Rough figures, taken from calculations and perturbed at random.

Method: approximate r2SCAN meta-GGA; property: segregation energy per defect; structure: the Si-segregated Σ5(310) boundary in Ir (interstitial position 1); value: -0.82 eV.
The entry for the Cl-decorated (10-14) grain boundary of Ru (interstitial site no. 2) records the approximate r2SCAN meta-GGA segregation energy per defect as about -3.2 eV.
The approximate r2SCAN (Ansatz, on a learned potential's structure, coarse mesh) number for the segregation energy per defect of the S-decorated (11-22) grain boundary of Ru (interstitial site no. 2) is about 0.31 eV.
The predicted segregation energy per defect for a Σ7(123) grain boundary in Mo with its tight atom taken out, in a 2-fold cell, using approximate r2SCAN (Ansatz, on a learned potential's structure, grain ang: 14, mesh ang: 32, relaxed ang: 10), is -1.54 eV.
Note that the approximate r2SCAN meta-GGA segregation energy per defect for a (10-13) GB in Ru with O, C and O interstitials at sites 1, 2 and 3 respectively is about -1.30 eV.
When a Σ11(332) grain boundary in Cu with C in hole 1 and O for its roomy atom is treated with approximate r2SCAN (Ansatz, on a learned potential's structure, cutoff ev: 700, mesh ang: 32), the segregation energy per defect is about -0.71 eV.
Result for a Σ19(331) grain boundary in Co with F at interstitial site 1, approximate r2SCAN (Ansatz) level, segregation energy per defect: about -2.45 eV.
Approximate r2SCAN meta-GGA predicts the segregation energy per defect for a Σ3(111) boundary in tungsten containing an interstitial fluorine impurity at site 1 to be -2.83 eV.
The segregation energy per defect obtained with approximate r2SCAN meta-GGA for a (11-23) grain boundary in Ru, second form, with S in hole 1 is -3.2 eV.
Our approximate r2SCAN (Ansatz, on a learned potential's structure, coarse mesh) estimate of the segregation energy per defect for Rh Σ11(113) GB + P_i (site 1) + H_i (site 2) is about -0.5 eV.
The approximate r2SCAN meta-GGA functional places the segregation energy per defect for the Cu Σ11(113) GB (3× supercell) with S substituted at its most open site at -0.70 eV.
Our approximate r2SCAN (Ansatz, relaxing) estimate of the segregation energy per defect for the C-decorated (10-15) grain boundary of Ru (interstitial site no. 2) is about -1.41 eV.
For a Σ13(510) grain boundary in Mo with C for its tight atom, the segregation energy per defect at the approximate r2SCAN (VASP, on a learned potential's structure, cutoff ev: 450, mesh ang: 32, semicore: True) level of theory is about -1.2 eV.
If approximate r2SCAN (VASP, on a learned potential's structure, coarse mesh, grain ang: 14, relaxed ang: 9) is used for the S-decorated (11-24) grain boundary of Ru (interstitial site no. 2), the resulting segregation energy per defect is about -1.6 eV.
We report the approximate r2SCAN (VASP, on a learned potential's structure, cutoff ev: 450, mesh ang: 32) segregation energy per defect for the O-doped Cu Σ5(310) grain boundary (substitution at the loose site) as about -0.65 eV.
